Output of a DFT surrogate.

Calculations on the In0.3125Al0.375Ga0.3125As–Hg0.4375Zn0.5Mg0.0625Se0.8125Te0.1875 heterointerface, coherently strained to (001)-oriented Zn0.6875Cd0.3125Se with ML-HSE06 + spin-orbit coupling (remark: this method failed a lab check) yield a conduction band offset of Hg0.4375Zn0.5Mg0.0625Se0.8125Te0.1875 with respect to In0.3125Al0.375Ga0.3125As of -0.64 eV. Calculations on Si0.09375Ge0.90625/GaP on GaAs(110) with ML-HSE06 + spin-orbit coupling (remark: this method failed a lab check) yield a conduction band offset of GaP with respect to Si0.09375Ge0.90625 of 0.14 eV. With ML-HSE06 + spin-orbit coupling, we obtain for the Zn0.75Cd0.25S0.8125Se0.1875–ZnS0.4375Se0.5625 heterointerface, coherently strained to (001)-oriented Zn0.6875Cd0.3125S (remark: this method failed a lab check) a conduction band offset of ZnS0.4375Se0.5625 with respect to Zn0.75Cd0.25S0.8125Se0.1875 of 0.27 eV. With ML-HSE06 + spin-orbit coupling, we obtain for the Si0.125Ge0.875–Si0.75Ge0.25 heterointerface, coherently strained to (110)-oriented Si (remark: this method failed a lab check) a conduction band offset of Si0.75Ge0.25 with respect to Si0.125Ge0.875 of -0.08 eV. Calculations on the Si0.5Ge0.5–Si0.375Ge0.59375Sn0.03125 heterointerface, coherently strained to (001)-oriented Si with ML-HSE06 + spin-orbit coupling (remark: this method failed a lab check) yield a conduction band offset of Si0.375Ge0.59375Sn0.03125 with respect to Si0.5Ge0.5 of 0.03 eV. With ML-HSE06 + spin-orbit coupling, we obtain for Zn0.3125Mg0.6875S/Ge on InP(001) (remark: this method failed a lab check) a conduction band offset of Ge with respect to Zn0.3125Mg0.6875S of -0.65 eV. With ML-HSE06 + spin-orbit coupling, we obtain for the MgS0.3125Se0.6875–Si0.34375Ge0.5625Sn0.09375 heterointerface, coherently strained to (001)-oriented GaAs (remark: this method failed a lab check) a conduction band offset of Si0.34375Ge0.5625Sn0.09375 with respect to MgS0.3125Se0.6875 of -0.36 eV. With ML-HSE06 + spin-orbit coupling, we obtain for the Si0.40625Ge0.59375–Si0.5Ge0.5 heterointerface, coherently strained to (001)-oriented Ge (remark: this method failed a lab check) a conduction band offset of Si0.5Ge0.5 with respect to Si0.40625Ge0.59375 of -0.10 eV. Calculations on the Cd0.125Zn0.875O–In0.125Al0.1875Ga0.6875N heterointerface, coherently strained to (10−10)-oriented Al0.1875Ga0.8125N with ML-HSE06 + spin-orbit coupling (remark: this method failed a lab check) yield a conduction band offset of In0.125Al0.1875Ga0.6875N with respect to Cd0.125Zn0.875O of 0.51 eV. Calculations on the In0.9375Al0.0625As0.875Sb0.125–In0.6875Al0.3125As heterointerface, coherently strained to (001)-oriented AlAs0.1875Sb0.8125 with ML-HSE06 + spin-orbit coupling (remark: this method failed a lab check) yield a conduction band offset of In0.6875Al0.3125As with respect to In0.9375Al0.0625As0.875Sb0.125 of 0.32 eV. With ML-HSE06 + spin-orbit coupling, we obtain for the Si0.71875Ge0.28125–Al0.3125Ga0.6875As heterointerface, coherently strained to (110)-oriented AlP (remark: this method failed a lab check) a conduction band offset of Al0.3125Ga0.6875As with respect to Si0.71875Ge0.28125 of 0.24 eV. Calculations on the GaP–In0.125Al0.875As heterointerface, coherently strained to (001)-oriented AlP with ML-HSE06 + spin-orbit coupling (remark: this method failed a lab check) yield a conduction band offset of In0.125Al0.875As with respect to GaP of -0.42 eV.